Properties predicted by machine learning for known or invented materials (not first-principles results):

[ML-DFT (r2SCAN)] Ba3Sr2Mg4PF17 (I-4): distance to the next valence band = 2.015 eV
[ML-r2SCAN with spin–orbit coupling] CaCs2P2O7 (Pnma): valence spin splitting coefficient α = 0.0000 eV Å
[ML-DFT (r2SCAN)] La4Mg3 (Immm): lowest plasma frequency = 2.54 eV
[ML-DFT (r2SCAN)] CdCu2SiSe4 (P21): hole polaron binding = 15.3 meV